Estimated by a model fitted to DFT

Calculations on monoclinic HgCdO2(100) covered by trigonal Co2AlSi2(11-20) with ML-predicted r2SCAN+rVV10 (remark: this method failed a lab check: work of separation) yield an interfacial work of separation of 2 J/m2.
Calculations on Y(0001) on SiC(11−20) (4H structure) with ML-predicted r2SCAN+rVV10 (remark: this method failed its lab check) yield an interfacial work of separation of 3.3 J/m2.
Calculations on cubic LuMg(100) covered by α-Al(110) with ML-predicted r2SCAN+rVV10 yield an interfacial work of separation of 2.8 J/m2.
Calculations on cubic Ge(100) covered by monoclinic Ni3Sn4(001) with ML-predicted r2SCAN+rVV10 (remark: this method failed a lab check: work of separation) yield an interfacial work of separation of 1.9 J/m2.
Calculations on trigonal Sb2Te(0001) covered by α-Al(111) with ML-predicted r2SCAN+rVV10 yield an interfacial work of separation of 0.7 J/m2.
With ML-predicted r2SCAN+rVV10, we obtain for the Au(111)/W-terminated W2B(001) interface (remark: this method has passed no lab check, and failed one on pairs that react) an interfacial work of separation of 3.9 J/m2.
With ML-predicted r2SCAN+rVV10, we obtain for orthorhombic PtSi(100) covered by cubic Yb(100) an interfacial work of separation of 3.4 J/m2.
With ML-predicted r2SCAN+rVV10, we obtain for tetragonal PtS(110) covered by orthorhombic V2C(111) (remark: this method failed a lab check: work of separation) an interfacial work of separation of 3.8 J/m2.
With ML-predicted r2SCAN+rVV10, we obtain for orthorhombic ScAlO3(100) covered by tetragonal InBi(102) (remark: this method failed a lab check: work of separation) an interfacial work of separation of 0.5 J/m2.
With ML-predicted r2SCAN+rVV10, we obtain for tetragonal Si3Ge(112) [diamond structure (110)] covered by cubic Laves phase YPt2(110) (remark: this method failed a lab check: work of separation) an interfacial work of separation of 2.8 J/m2.
Calculations on orthorhombic HfSi(110) covered by hexagonal Nd(0001) with ML-predicted r2SCAN+rVV10 yield an interfacial work of separation of 2.4 J/m2.
Calculations on Pmmn TaNi3(010) on P-421m BaS3(100) with ML-predicted r2SCAN+rVV10 (remark: this method failed a lab check: work of separation) yield an interfacial work of separation of 3.2 J/m2.